Learned estimates of DFT results for possibly hypothetical materials (not simulated directly)

At the ML-DFT-r2SCAN level, melt-quenched amorphous Pb–Nb–O (20.6 at.% Pb, 16.8 at.% Nb and 62.6 at.% O) (remark: a learned potential made the glass) shows a static relative permittivity ε<sub>r</sub> of 23.7.

At the ML-r2SCAN with HSE06's shift level, melt-quenched amorphous Hf–Zr–Ti–O (15.3 at.% Hf, 12.3 at.% Zr, 5.7 at.% Ti and 66.7 at.% O) (remark: a learned potential made the glass; this method failed a lab check) shows a predicted optical band gap (Tauc) of 4.39 eV.

According to ML-DFT-r2SCAN, Sc<sub>6</sub>Cu<sub>2</sub>Al [Immm, orthorhombic] has a rigidity modulus of 36.4 GPa.

According to ML-r2SCAN+U and HSE06, CaMg<sub>14</sub>FeO<sub>16</sub> [P4/mmm, tetragonal] has a high-frequency relative permittivity of 3.12.

According to ML-DFT-r2SCAN, the (210) surface of BaThO3 [Pnma] has a VBM depth below vacuum of 4.87 eV.

According to ML-r2SCAN+rVV10, Ba<sub>8</sub>Ag<sub>6</sub>Sn<sub>5</sub>Hg<sub>3</sub>Te<sub>10</sub>Se<sub>12</sub> [P2<sub>1</sub>/c, monoclinic] has a CBM effective mass of 0.46 m₀.

At the ML-DFT-r2SCAN level, MoRh<sub>3</sub> deposited on InGaP<sub>2</sub> (110) shows an energy per unit interface area of 0.18 J m⁻².

At the ML-r2SCAN+rVV10 level, LiLu<sub>2</sub>AgSe<sub>4</sub> [P3m1, trigonal] shows a B<sub>0</sub> of 55 GPa.

At the ML-r2SCAN on a learned potential's paths level, Se migration by the vacancy mechanism in Sc2AsSe [P63/mmc] (path: the easiest) shows a migration energy ΔE<sub>m</sub> of 2.57 eV.

At the ML model of a learned potential level, melt-quenched amorphous GaGeSiSe (atomic ratio Ga:Ge:Si:Se = 10:27:5:58) shows a density of 4.41 g/cm³.

At the ML-r2SCAN+rVV10 level, Sb<sub>2</sub>Te<sub>3</sub> monolayer on a ZrSiS electrode shows a work of adhesion W<sub>adh</sub> for rigid separation of 0.33 J m⁻².

According to an ML model of a dielectric-dependent hybrid + SOC, the Ba<sub>0.5</sub>Pb<sub>0.5</sub>SnO<sub>3</sub>/KTaO<sub>3</sub> interface, strained to AgNbO<sub>3</sub> (001) (remark: this method failed a lab check) has an electron barrier from Ba<sub>0.5</sub>Pb<sub>0.5</sub>SnO<sub>3</sub> into KTaO<sub>3</sub> of 0.19 eV.